Estimates from a network trained on simulations for known or invented materials (not calculations)

We ran ML-r2SCAN on Pt14CuTe (space group Cmmm) and found that its α_s (opaque sample) is 25.3 %.

We ran ML-r2SCAN on Y2Ni3SGa4 (space group P-4m2) and found that its α_s (opaque sample) is 40.1 %.

We ran ML-r2SCAN on TaTi4Fe5Pd2 (space group P4mm) and found that its α_s (opaque sample) is 41.5 %.

When In9GaPt7 (space group P2/c) is calculated with ML-r2SCAN, the α_s (opaque sample) is 33.5 %.

When GaSnBi5B6 (space group Amm2) is calculated with ML-r2SCAN+rVV10, the α_s (opaque sample) is 41.1 %.

When Y6SiSe2Te3 (space group C2/m) is calculated with ML-r2SCAN, the α_s (opaque sample) is 58.0 %.

When ScHfGa6 (space group P4/mmm) is calculated with ML-r2SCAN, the α_s (opaque sample) is 31.3 %.

We ran ML-r2SCAN on Ca2Zn16Al (space group R3m) and found that its α_s (opaque sample) is 28.7 %.

We ran ML-r2SCAN on Mo2WNi2 (space group P4/mbm) and found that its α_s (opaque sample) is 36.7 %.

We ran ML-r2SCAN on VAg7PdRh2 (space group F-43m) and found that its α_s (opaque sample) is 31.9 %.

When BaMgNiSb2 (space group I-4m2) is calculated with ML-r2SCAN+rVV10, the α_s (opaque sample) is 59.1 %.

When Sc2Ta2MoC4 (space group Cmcm) is calculated with ML-r2SCAN, the α_s (opaque sample) is 49.7 %.

We ran ML-r2SCAN on HfTiMoAl (space group F-43m) and found that its α_s (opaque sample) is 43.6 %.

When Co6AuAl5 (space group Immm) is calculated with ML-r2SCAN, the α_s (opaque sample) is 46.1 %.

We ran ML-r2SCAN on Ta8AgHgS16 (space group P3m1) and found that its α_s (opaque sample) is 70.2 %.

When BaRh2Si2 (space group Fddd) is calculated with ML-r2SCAN, the α_s (opaque sample) is 50.3 %.

We ran ML-r2SCAN on SmPd2Al3 (space group P6/mmm) and found that its α_s (opaque sample) is 40.0 %.

When SrCaAu2Zn2 (space group P-3m1) is calculated with ML-r2SCAN, the α_s (opaque sample) is 32.7 %.

We ran ML-r2SCAN on Y12Zn6Fe (space group Im-3) and found that its α_s (opaque sample) is 42.6 %.

We ran ML-r2SCAN+rVV10 on La5Bi4S (space group Immm) and found that its α_s (opaque sample) is 63.9 %.

We ran ML-r2SCAN on Sr2CuAu4Ge3 (space group P-4m2) and found that its α_s (opaque sample) is 40.6 %.

When Sr4AsSe2 (space group Cmcm) is calculated with ML-r2SCAN, the α_s (opaque sample) is 77.4 %.

We ran ML-r2SCAN on Sr7Ni6Sn9Ru3 (space group R-3m) and found that its α_s (opaque sample) is 48.1 %.

We ran ML-r2SCAN on Y8Hf14Zr2B8Ir7Rh (space group P-42m) and found that its α_s (opaque sample) is 45.8 %.